Estimates from a network trained on simulations for possibly hypothetical materials (not first-principles results).

* Zr4CN3O16(001) slab (P1): ML-r2SCAN surface energy 0.4 J m-2